Surrogate-model predictions

wurtzite ZnO, Mo atom at an interstitial site with charge +4 by ML-r2SCAN => hopping barrier for long-range diffusion 1.37 eV
bixbyite Sc2O3, Pd_int [0] by ML-estimated r2SCAN => kinetic barrier to long-range diffusion 1 eV
CaF2 (space group Fm-3m), Nb migration by the vacancy mechanism, fluorite-type, on Ca's site, paired with a vacancy of Ca, charge -2 by ML-predicted HSE06 => migration barrier 2.35 eV
GeO2 (space group P3121), Mo_i with charge +3, α-quartz by ML-estimated r2SCAN => migration enthalpy 1.2 eV
YF3 (space group Pnma), interstitial Cd diffusion, orthorhombic, charge +2 by estimated r2SCAN => energy barrier for diffusion (excluding formation) 1.45 eV
SnO2 (space group P42/mnm), diffusing N interstitials in the -1 charge state, rutile by ML-predicted HSE06 => migration barrier 1.68 eV
Cu2O, Cr in interstitial configuration with charge +2, cuprite by estimated r2SCAN => rate-limiting migration barrier 0.61 eV
BN, Pt on interstitial sites, q = +1, hexagonal by ML-r2SCAN => kinetic barrier to long-range diffusion 0.35 eV
GaN (space group P63mc), Re_Ga–V_Ga complex in the -3 charge state, wurtzite by surrogate r2SCAN => energy barrier for diffusion (excluding formation) 2.38 eV
TiO2 (space group I41/amd), Bi migration by the interstitial mechanism, anatase, charge +3 by estimated r2SCAN => long-range migration barrier 1.49 eV
BeO (space group P63mc), diffusing Ru interstitials, q = +1, wurtzite by ML-predicted r2SCAN => activation energy for migration 1.46 eV
BAs, Ru interstitial carrying total charge 0, zinc-blende by surrogate r2SCAN => migration barrier 1.92 eV
bixbyite Y2O3, Cl on the O site paired with a O vacancy [+3] by estimated r2SCAN => rate-limiting migration barrier 1.71 eV
zinc-blende ZnTe, vacancy-assisted C on Te sites (with V_Te) in charge state -2 by surrogate r2SCAN => migration barrier 2.12 eV
zinc-blende AlAs, vanadium interstitial migration, q=0 by ML-r2SCAN meta-GGA => migration barrier 1.49 eV
bulk 2H-WSe2, interstitial S with charge -2 by ML-HSE06 => long-range migration barrier 1.44 eV